Machine-learning estimates, not calculations

When Mg on Al's site next to Nb on Al's site in θ-Al2O3 is calculated with ML-estimated HSE06 (remark: shallow levels aren't counted), the ε(0/-1) referenced to the valence band edge is 4.85 eV. We ran estimated HSE06 on La substituting for Sr next to a W atom occupying a Sr site in tetragonal SrTiO3 (remark: shallow levels aren't counted) and found that its transition level above valence band (+5/+4) is 1.82 eV. We ran estimated HSE06 on a nearest-neighbor pair of Sn on the Hf site and Mn replacing a Hf atom in baddeleyite-type HfO2 and found that its binding energy for Mn_Hf(+2) + Sn_Hf(0) → Mn_Hf–Sn_Hf(+2) is 0.12 eV. We ran surrogate r2SCAN on Mg_Zr bound to a nearest-neighbour Zr vacancy in ZrN (rock-salt) and found that its migration energy is 3.3 eV.